# Learned estimates of DFT results for possibly hypothetical materials

With ML-r²SCAN with HSE06 band edges, we obtain for Pd2B on AlN(10-10) (remark: this method failed a lab check) an electron barrier of 2.6 eV.
With ML-r²SCAN with HSE06 band edges, we obtain for the interface between Nb3Ge and CdS(10-10) (remark: this method failed a lab check) an electron barrier of 0.2 eV.
With ML-r²SCAN with HSE06 band edges, we obtain for PtCoO2 on Si(001), with segregated Ga (remark: this method failed a lab check) an electron barrier of 0.4 eV.
Calculations on the interface between Ti3Sb and GaN(000-1) with ML-r²SCAN with HSE06 band edges (remark: this method failed a lab check) yield an electron barrier of 0.4 eV.
With ML-r²SCAN with HSE06 band edges, we obtain for the interface between Ti2Pd3 and Si(001), with Al segregation (remark: this method failed a lab check) an electron barrier of 0.5 eV.
Calculations on TaPd2 on GaAs(001) with ML-r²SCAN with HSE06 band edges (remark: this method failed a lab check) yield an electron barrier of 0.6 eV.
Calculations on the interface between GdB6 and GaSb(110) with ML-r²SCAN with HSE06 band edges (remark: this method failed a lab check; 4f levels left out) yield an electron barrier of 0.3 eV.
With ML-r²SCAN with HSE06 band edges, we obtain for the interface between Pt2Ge and Si(001), with Sn segregation (remark: this method failed a lab check) an electron barrier of 0.6 eV.